Estimates, from a fitted model

Columns: ML-estimated enthalpy of formation ΔH_f [eV/atom]; ML-estimated atomic volume [Å³]
Np0.04V0.96O1.01, -2.3, 9.68
PuSc2V4Ga11, -0.43, 16.38
UNiO4, -2.6, 12.05
ThPt3, -1.1, 18.37
U3CN7, -1.2, 14.17
Am3OsI9Cl4, -1.3, 35.6
PaF5, -3.9, 15.37
ThIn2 (I41/amd), -0.41, 26.9